Within ML-r²SCAN, the (0 1 0) surface plane of La$_{4}$As$_{2}$Se$_{2}$S (space group C2/m) (from the bulk band edges) is found to have an IP of 4.1 eV. a tetragonal Ga$_{2}$AsP (001) [zincblende (100)]/rhombohedral KPrTe$_{2}$ (10$\bar{1}$4) stack was studied in ML-r2SCAN+rVV10 (remark: this method failed a lab check), where its work of separation equals 0.6 J/m^2. Within ML-r2SCAN with HSE06's shift, amorphous (HfO$_{2}$)$_{0.743}$(ZrO$_{2}$)$_{0.164}$(Al$_{2}$O$_{3}$)$_{0.066}$(Nb$_{2}$O$_{5}$)$_{0.027}$ (remark: a learned potential made the glass; this method failed a lab check) is found to have an estimated Tauc bandgap E$_{g}$ of 4.7 eV. Ag2ZnSiTeSe3 (space group Cm) was studied in ML-r2SCANh, where its low-frequency dielectric constant equals 10. Within ML-HSEsol, rubidium lanthanum palladium oxide (RbLaPdO$_{3}$) (space group C2/m) is found to have a low-frequency dielectric constant of 13. barium magnesium phosphide (Ba$_{2}$MgP$_{2}$) (space group Ibam) was studied in ML-r2SCAN+rVV10, where its conduction-band effective mass equals 0.5 m_0. Cu$_{2}$CrAlGa$_{6}$ intermetallic (space group P4/mmm) was studied in ML-r2SCAN+U, where its shear modulus μ equals 42 GPa. Within ML-r2SCAN+rVV10, amorphous Sb37As29Te21Se13 (remark: a learned potential made the glass) is found to have a ΔE$_{form}$ of 0.0 eV per atom.